Estimated by a model fitted to DFT

{"formula": "cubic Rb₂Se(110) with an orthorhombic ZrGe(110) overlayer", "xc": "ML-predicted r2SCAN+rVV10", "remark": "this method failed a lab check: work of separation", "interface separation energy [J/m2]": 1.07}
{"formula": "cubic CeO₂(111) with a rhombohedral Ti₈C₅(0001) overlayer", "xc": "ML-predicted r2SCAN+rVV10", "remark": "this method failed a lab check: work of separation", "interface separation energy [J/m2]": 3.86}
{"formula": "CoAl(110)/LiF(001) interface", "xc": "ML-predicted r2SCAN+rVV10", "remark": "this method failed a lab check: a work of adhesion's change between two substrates", "work of interfacial separation per unit area [J/m2]": 0.34}
{"formula": "orthorhombic ScSi(010) with a cubic CoGa(110) overlayer", "xc": "ML-predicted r2SCAN+rVV10", "interface separation energy [J/m2]": 2.55}